O-site N (N$_\text{O}$) in strontium tungstate (space group I4$_1$/a) was studied in ML-r2SCAN with HSE06 band edges (remark: further charges may be stable), where its transition level ε(0/-) measured from the VBM equals 2.5 eV.
Within ML-r2SCAN+rVV10, P$\bar{4}$m2 AlInAs$_2$(100) [zincblende (110)] with a Fm$\bar{3}$m LaTe(100) overlayer, coincidence cell 2 (remark: this method failed a lab check) is found to have a W$_{sep}$ of 1.0 J/m2.
Within an ML model of a learned potential, Si$_{15.2}$La$_{12.6}$Sc$_{9.2}$O$_{63}$ glass is found to have a mass per unit volume of 4.3 g/cm3.
Pd$_2$CuCd (space group P4/mmm) was studied in ML-r2SCAN meta-GGA, where its E$_{form}$ equals -0.3 eV atom⁻¹.